{"formula": "CrNi9Ge2", "sg": "P4/mmm", "xc": "ML-r2SCAN", "modulus of elasticity [GPa]": 252}
{"formula": "Zn₃Si₇Ni₆Ru₂", "sg": "P2/c, no. 13", "xc": "ML-r2SCAN", "modulus of elasticity [GPa]": 209}
{"formula": "Y₃In₄Te₆Ir₁₀S₁₆", "sg": "P4/mmm, no. 123", "xc": "ML-r2SCAN", "modulus of elasticity [GPa]": 119}
{"formula": "Al₂P₄O₁₃", "sg": "P2₁/c, no. 14", "xc": "ML-r2SCAN+U", "modulus of elasticity [GPa]": 133}
{"formula": "Y₄AsTe₇", "sg": "P4̄m2, no. 115", "xc": "ML-r2SCAN", "modulus of elasticity [GPa]": 82}
{"formula": "Ba₁₆Ge₇VMo₈O₄₈", "sg": "I4/mmm, no. 139", "xc": "ML-r2SCAN+U", "modulus of elasticity [GPa]": 247}
{"formula": "Ga₃CoEr₈", "sg": "P6₃mc, no. 186", "xc": "ML-r2SCAN", "modulus of elasticity [GPa]": 88}
{"formula": "SbAlSi₂O₈", "sg": "Immm, no. 71", "xc": "ML-r2SCAN", "modulus of elasticity [GPa]": 407}
{"formula": "Rh₂Y₂GeSi", "sg": "P4mm, no. 99", "xc": "ML-r2SCAN+rVV10", "modulus of elasticity [GPa]": 161}
{"formula": "Mo₂TcAl₅Sc₂Y", "sg": "R3̄m, no. 166", "xc": "ML-r2SCAN", "modulus of elasticity [GPa]": 173}
{"formula": "GaMn₇", "sg": "I4/mmm, no. 139", "xc": "ML-r2SCAN", "modulus of elasticity [GPa]": 129}
{"formula": "VGaN2", "sg": "Pmc21", "xc": "ML-r2SCAN", "modulus of elasticity [GPa]": 243}
{"formula": "La₅In₂Ag₁₇Te₄Rh₂", "sg": "P4mm, no. 99", "xc": "ML-r2SCAN", "modulus of elasticity [GPa]": 66}
{"formula": "Ni₂Ga₁₁Zn₄Sc₆", "sg": "P6̄, no. 174", "xc": "ML-r2SCAN+rVV10", "modulus of elasticity [GPa]": 157}
{"formula": "Sn₃Zr", "sg": "Pm3̄m, no. 221", "xc": "ML-r2SCAN+rVV10", "modulus of elasticity [GPa]": 46}
{"formula": "BiIn₂Mg", "sg": "P4/mmm, no. 123", "xc": "ML-r2SCAN", "modulus of elasticity [GPa]": 20}